Values estimated by a neural network for materials that may not exist (not simulated directly):

ML-r2SCAN+rVV10 run on zircon-type NbBO4(100)/cubic sodium fluoride (100) interface finished: interface dipole = 2.02 eV
ML-r2SCAN+rVV10 run on Tl5BiSe (thallium bismuth selenide) (P6/mmm) finished: DOS(E_F) = 0.266 per eV per atom
ML-r2SCAN with HSE06's shift run on non-crystalline 60.4HfO2·35.4SiO2·4.2Al2O3 (remark: a learned potential made the glass; this method failed a lab check) finished: real part of the refractive index at 633 nm = 1.850
ML-HSE06+D3 run on N4Se3 (Pnma) finished: estimated smallest valence-to-conduction band separation at the same k-point = 2.61 eV
ML-DFT-r2SCAN run on intermetallic Mg2Mn25 (P-4n2) finished: second-order elastic constant C11 = 134 GPa
ML-DFT-r2SCAN run on intermetallic Rh4Pt5Zn (P4/mmm) finished: maximum ρλ over the transport axes = 12.5 ×10⁻¹⁶ Ω m²
ML-DFT-r2SCAN run on Hg4Te4S9 (P-3) finished: mean LO phonon frequency ω_LO = 17.6 meV
ML-DFT-r2SCAN run on intermetallic Zr3V4Fe3Rh5 (P4/mmm) finished: second-order elastic constant C12 = 130 GPa
ML-DFT-r2SCAN run on intermetallic Sc2TiPd5 (P-43m) finished: unscreened Drude ħω_p = 3.15 eV
ML-r2SCAN+rVV10 shifted to the HSE06 gap run on H10C2NO2 (Pc) finished: photon energy at which the direct absorption coefficient reaches 10 μm⁻¹ = 7.65 eV
ML-DFT-HSE06 run on KSnH3 (potassium tin hydride) (Pnma) finished: refractive index n = 2.13
ML-DFT-r2SCAN run on intermetallic ScPtAg4 (R3m) finished: lowest plasmon energy ħω_pl = 8.9 eV
ML-r2SCAN shifted to the HSE06 gap+SOC run on GdYBr3 (C2/m) finished: double refraction at long wavelengths = 0.44
ML-DFT-r2SCAN run on Rh4Zn10Mg2HfCa (Cm) finished: V/N = 15.9 Å3/atom
ML-DFT-r2SCAN run on Ni2AlTa2YO10 (P-1) finished: E_coh per atom = 6.63 eV per atom
ML-DFT-r2SCAN run on Sr3Cu3Ru7C4 (strontium copper ruthenium carbide) (Cmme) finished: abs(P(E_F)) = 2.2 %
ML-r2SCAN+rVV10 run on Sr9Ca4Ga3SN11 (F222) finished: energy offset of the second conduction band from the first = 0.82 eV
ML-DFT-r2SCAN run on Ca2Zr5Zn3N10 (calcium zirconium zinc nitride) (P-1) finished: ZPE = 62.3 meV atom⁻¹
ML-DFT-r2SCAN run on intermetallic WCoZn2 (I-4m2) finished: average imaginary part of the interband relative permittivity (800–2500 nm) = 28.1
ML-DFT-r2SCAN run on Pr2Ni4Ag3Sn4As (P4/nmm) finished: imaginary dielectric function ε_2 (interband only) at 0.5 eV = 67
ML-r2SCAN+rVV10 with HSE06 band edges run on monoclinic titanium trisulfide (001) grown on cubic gallium arsenide (100), lattice match 2 finished: conduction band offset of TiS3 with respect to GaAs = -1.00 eV
ML-r2SCAN with HSE06 band edges run on 3C-SiC(110) with an YRh5 overlayer (remark: this method failed a lab check) finished: p-type Schottky barrier = 1.60 eV
ML-DFT-r2SCAN run on Pd8P (palladium phosphide) (I4/mmm) finished: minimum plasma energy ħω_p = 4.60 eV
ML-DFT-r2SCAN run on KBe2BO3Br2 (R32) finished: maximum thickness-mode electromechanical coupling coefficient k_t² = 0.06 %